Surrogate-model predictions

{"formula": "zinc-blende GaP", "case": "interstitial C in the -2 charge state", "xc": "ML-estimated HSE06", "kinetic barrier to long-range diffusion [eV]": 1.19}
{"formula": "zinc-blende InP", "case": "extra F atom between lattice sites directly beside substitutional P on the In site", "xc": "surrogate HSE06", "remark": "shallow levels aren't counted", "ε(+1/-1) − E_V [eV]": 1.24}
{"formula": "4H-SiC", "case": "Cl on C's site next to Sb on C's site", "xc": "ML-estimated HSE06", "binding energy (positive if they attract) (Cl_C(+2) + Sb_C(+1) → Cl_C–Sb_C(+3)) [eV]": -0.68}
{"formula": "GeO2", "sg": "P3121", "case": "As interstitial in the +5 charge state, α-quartz", "xc": "ML-predicted r2SCAN", "migration enthalpy [eV]": 1.52}
{"formula": "bulk 2H-WSe2", "case": "nearest-neighbour configuration of interstitial Na and W at an interstitial site", "xc": "ML-estimated HSE06", "pair binding energy at total charge 0 [eV]": 0.49}
{"formula": "β-Ga2O3", "case": "Li on Ga's site next to P on Ga's site", "xc": "ML-estimated HSE06", "binding energy (positive if they attract) (Li_Ga(-2) + P_Ga(+2) → Li_Ga–P_Ga(0)) [eV]": 1.93}
{"formula": "2H-MoS2", "sg": "P63/mmc", "case": "Si_Mo-Li_i complex", "xc": "estimated HSE06", "remark": "shallow levels aren't counted", "transition level below conduction band (0/-1) [eV]": 1.19}
{"formula": "zinc-blende SiGe", "sg": "F-43m", "case": "one Bi atom in place of a host Si atom as a nearest neighbour of P on the Ge sublattice, an ordered alloy", "xc": "estimated HSE06", "charge-neutral pair binding energy [eV]": 1.07}
{"formula": "anatase TiO2", "sg": "I41/amd", "case": "Li substituting for Ti paired with Nb substituting for Ti", "xc": "estimated HSE06", "pair binding energy for a Fermi level at the host's own trapped hole's level [eV]": 0.07}
{"formula": "monoclinic HfO2", "sg": "P21/c", "case": "Fe occupying one Hf site paired with Si at a site normally held by Hf at nearest-neighbour distance", "xc": "estimated HSE06", "binding energy for Fe_Hf(-1) + Si_Hf(0) → Fe_Hf–Si_Hf(-1) [eV]": 0.31}
{"formula": "wurtzite AlN", "case": "As on N's site next to Zn on Al's site", "xc": "ML-predicted HSE06", "charge-neutral pair binding energy [eV]": 1.63}
{"formula": "C-type Sc2O3", "case": "Sc monovacancy directly beside Sr substituting for Sc", "xc": "estimated HSE06", "remark": "shallow levels aren't counted", "energy of the -1/-2 transition below the conduction band bottom [eV]": 3.68}
{"formula": "ZnTe", "case": "Zr_Zn-V_Zn pair [-2], zinc-blende", "xc": "estimated r2SCAN", "migration enthalpy [eV]": 1.57}
{"formula": "monoclinic ZrO2", "case": "complex of F on the O sublattice and the P_Zr substitutional defect at nearest-neighbour separation", "xc": "ML-HSE06", "energy gain upon F_O(+1) + P_Zr(+1) → F_O–P_Zr(+2) [eV]": 0.26}
{"formula": "diamond (carbon)", "case": "interstitial vanadium atom paired with substitutional niobium", "xc": "ML-HSE06", "remark": "shallow levels aren't counted", "ε(+1/0) − Ev [eV]": 2.97}
{"formula": "ceria (CeO2)", "sg": "Fm-3m", "case": "complex of an empty Ce lattice site and a vacant O site at nearest-neighbour separation", "xc": "estimated HSE06", "binding energy for v_Ce(0) + v_O(+2) → v_Ce–v_O(+2) [eV]": 0.8}
{"formula": "silicon", "case": "single Mn interstitial as a nearest neighbour of one Mn atom in an interstitial position", "xc": "surrogate HSE06", "fixed-charge binding energy for Mn_i(0) + Mn_i(0) → Mn_i–Mn_i(0) [eV]": 1.13}
{"formula": "alpha-BeO", "case": "one F atom in an interstitial position adjacent to Hf on the Be sublattice", "xc": "ML-HSE06", "remark": "shallow levels aren't counted", "transition level for +1/-1 relative to the VBM [eV]": 7.09}
{"formula": "In0.5Ga0.5As, with In and Ga in alternate (001) planes (the real alloy is mostly random)", "case": "N occupying one As site in the first coordination shell of an extra H atom between lattice sites", "xc": "surrogate HSE06", "equilibrium binding energy at the valence band's top [eV]": 1.2}
{"formula": "wurtzite GaN", "case": "substitutional Re on the Ga site directly beside a vacancy on the N sublattice", "xc": "ML-predicted HSE06", "binding energy (positive if they attract) (between neutral defects) [eV]": 2.09}
{"formula": "zinc-blende GaAs", "sg": "F-43m", "case": "C on As's site next to Li on Ga's site", "xc": "estimated HSE06", "pair binding energy (C_As(-1) + Li_Ga(-1) → C_As–Li_Ga(-2)) [eV]": -0.14}
{"formula": "HfZrO4", "sg": "Pc", "case": "Cu on Zr's site next to Ge on Zr's site, an ordered alloy", "xc": "surrogate HSE06", "remark": "shallow levels aren't counted", "position of the -2/-3 level above the VBM [eV]": 3.07}
{"formula": "AlAs", "sg": "F-43m", "case": "Ge interstitial, q = +2, zinc-blende", "xc": "ML-estimated r2SCAN", "energy barrier for diffusion (excluding formation) [eV]": 1.32}
{"formula": "germanium", "case": "vacancy of Ge next to interstitial N", "xc": "ML-HSE06", "binding energy in the neutral charge state [eV]": 2.3}